# Machine-learning estimates for real and hypothetical materials (not first-principles results)

We ran ML-r²SCAN with HSE06's shift on amorphous Si68Zr19Sn13 oxynitride with 35% N (remark: a learned potential made the glass; this method failed a lab check) and found that its estimated Tauc optical gap is 3.76 eV. When non-crystalline silicon hafnium oxynitride (Hf/(Si+Hf) = 0.47, N/(N+O) = 0.22) is calculated with ML-r²SCAN with HSE06's shift (remark: a learned potential made the glass; this method failed a lab check), the estimated Tauc optical gap is 4.52 eV. We ran ML-r²SCAN with HSE06's shift on amorphous Zn79Ga15Fe6 oxide (remark: a learned potential made the glass; this method failed a lab check) and found that its estimated Tauc optical gap is 2.42 eV. When non-crystalline Se0.6As0.32In0.08 is calculated with ML-r²SCAN with HSE06's shift (remark: a learned potential made the glass; this method failed a lab check), the estimated Tauc optical gap is 1.51 eV.